Surrogate-model predictions for real and hypothetical materials (not first-principles results).

compound; space group; system; theory; remark; donor level (+1/0) above E_v [eV]
ScBO3; R-3c; Si on B's site; ML-DD-RSH-CAM; further charges may be stable; 6.26